- K$_{2}$HgGeSe$_{4}$ [No. 121], antisite Se on the K sublattice: ML-HSE06 (remark: further charges may be stable) transition level ε(0/1+) measured from the VBM 1.05 eV
- Pt$_{4}$Bi [No. 65]: ML-r²SCAN formation energy per atom -0.03 eV per atom
- K$_{3}$AlGeAs$_{4}$ [No. 127], (201)-oriented surface: ML-r²SCAN ionization potential (IP) 3.48 eV
- BaCuY$_{2}$F$_{10}$ [No. 36]: ML-HSE06 predicted band gap 5.04 eV